actinium beryllium antimonide AcBeSb₂ (Cmcm) by ML-r²SCAN+rVV10 → reflectance at 450 nm 45 %
Mg-Pd-Zn compound MgPd₂Zn₅ (Pbam) by ML-DFT (r2SCAN) → reflectance at 450 nm 56 %
BiRhRuO6 (Cc) by ML-DFT (r2SCAN) → reflectance at 450 nm 27 %
CdBiIr₆Pt₅Rh₁₀ (P4/mmm) by ML-DFT (r2SCAN) → reflectance at 450 nm 71 %